formula  method  remark  static relative permittivity ε_r
a-La2O3-Al2O3-ZnO-SiO2 (26.4 mol% ZnO, 25.6 mol% Al2O3 and 18.6 mol% SiO2, balance La2O3)  ML-r2SCAN  a learned potential made the glass  15.0
amorphous Ge52Al42La6 oxide  ML-r2SCAN  a learned potential made the glass  9.0
a-ZnO-ZrO2 (45 mol% ZrO2, balance ZnO)  ML-r2SCAN  a learned potential made the glass  19.1
a-Se67In18Ge11Sb4  ML-r2SCAN  a learned potential made the glass  14.9
a-Y2O3-Lu2O3 (42 mol% Lu2O3, balance Y2O3)  ML-r2SCAN  a learned potential made the glass  17.0
amorphous Sb9Se42As49  ML-r2SCAN  a learned potential made the glass  14.7
a-S48Sb35Ba17  ML-r2SCAN  a learned potential made the glass  20.8
amorphous Si40Mo36Ge24 oxide  ML-r2SCAN  a learned potential made the glass  6.28
a-TeO2-SiO2 (49 mol% SiO2, balance TeO2)  ML-r2SCAN  a learned potential made the glass  10.5
a-SiO2-GeO2-B2O3 (33 mol% GeO2 and 3.1 mol% B2O3, balance SiO2)  ML-r2SCAN  a learned potential made the glass  4.28
amorphous B2O3/Y2O3-doped SiO2 (10.2 mol% B2O3 and 10.2 mol% Y2O3)  ML-r2SCAN  a learned potential made the glass  5.71
amorphous Sn66Si20As14 oxide  ML-r2SCAN  a learned potential made the glass  11.3
a-Si0.71Ga0.29O0.74N0.74  ML-r2SCAN  a learned potential made the glass  8.0
a-Ti59C41 (mass density 2.223 g cm⁻³)  ML-r2SCAN  a learned potential made the glass  16.9
amorphous W89Si11 oxide  ML-r2SCAN  a learned potential made the glass  10.6
amorphous Ba60Sn23Mg17 oxide  ML-r2SCAN  a learned potential made the glass  15.1
a-Ta2O5-TiO2-HfO2 (21.3 mol% TiO2 and 14.8 mol% HfO2, balance Ta2O5)  ML-r2SCAN  a learned potential made the glass  19.8
a-Ta2O5-GeO2-SiO2 (32.5 mol% Ta2O5 and 25.2 mol% SiO2, balance GeO2)  ML-r2SCAN  a learned potential made the glass  10.1
a-Al2O3-SiO2-CaO (39.4 mol% SiO2 and 14.6 mol% CaO, balance Al2O3)  ML-r2SCAN  a learned potential made the glass  7.43
amorphous Li59Al36Co5 oxide  ML-r2SCAN  a learned potential made the glass  8.1
a-Ge52Te28Ga20  ML-r2SCAN  a learned potential made the glass  20.9
a-Al0.5K0.5O0.83N0.11  ML-r2SCAN  a learned potential made the glass  8.5
a-Se30Mg27Si23Te20  ML-r2SCAN  a learned potential made the glass  10.7
a-Se83Te7Si6Ge4  ML-r2SCAN  a learned potential made the glass  9.1